Machine-learning estimates, not calculations

Within ML-predicted HSE06, the Ti_B-Ti_B pair in bulk hexagonal BN is found to have a binding energy in the neutral charge state of 0.98 eV.

Within ML-estimated HSE06, the I_N substitutional defect paired with the C_Ga substitutional defect at nearest-neighbour distance in wurtzite GaN (P63mc) is found to have a complex binding energy with E_F at mid-gap of 0.5 eV.

Within ML-HSE06, the nearest-neighbour configuration of a single Ni interstitial and Ba occupying one Be site in wurtzite BeO is found to have a pair binding energy at total charge 0 of 0.68 eV.

C replacing a Zr atom paired with a Na atom at an interstitial site in zircon, ZrSiO4 was studied in ML-estimated HSE06, where its defect-pair binding energy for C_Zr(0) + Na_i(+1) → C_Zr–Na_i(+1) equals 1.12 eV.

Ag on the In site next to a Ta_In substitution in bixbyite In2O3 (Ia-3) was studied in ML-estimated HSE06, where its binding energy associated with Ag_In(-2) + Ta_In(+2) → Ag_In–Ta_In(0) equals 1.76 eV.

The first-neighbour pair formed by one F atom in an interstitial position and one B atom in place of a host Zn atom in wurtzite ZnO was studied in estimated HSE06, where its E_B (neutral) equals 2.87 eV.

Within ML-estimated HSE06, the Li_Hf-Li_i complex in monoclinic HfO2 is found to have a binding energy (positive if they attract) (Li_Hf(-3) + Li_i(+1) → Li_Hf–Li_i(-2)) of 1.87 eV.

The 1NN complex of interstitial Na with a single O vacancy in theta-Al2O3 was studied in ML-predicted HSE06, where its binding energy of the -1 complex equals 1.34 eV.

Ge on the La sublattice adjacent to the Lu_La substitutional defect in hexagonal La2O3 (P-3m1) was studied in ML-estimated HSE06, where its binding energy (attraction positive) for Ge_La(-1) + Lu_La(0) → Ge_La–Lu_La(-1) equals 0.11 eV.

Within ML-predicted HSE06, interstitial O and Li substituting for Si side by side in beta-Si3N4 is found to have a binding energy for all-neutral constituents of 1.85 eV.

Within estimated HSE06, the Zn_Si substitutional defect with the Al_Si substitutional defect as its nearest neighbour in 4H-SiC is found to have a reaction energy gain for Al_Si(-1) + Zn_Si(-2) → Al_Si–Zn_Si(-3) of -0.96 eV.

A single Al atom replacing Zr adjacent to Sn substituting for Zr in monoclinic ZrO2 was studied in ML-HSE06, where its pair binding energy (Al_Zr(0) + Sn_Zr(0) → Al_Zr–Sn_Zr(0)) equals 0.18 eV.